amorphous iron-magnesium-boron (85 at.% Fe, 5 at.% Mg and 10 at.% B) was studied in ML-r2SCAN (remark: a learned potential made the glass; the modulus is about 15% above a fully relaxed glass's), where its modulus of elasticity equals 141 GPa.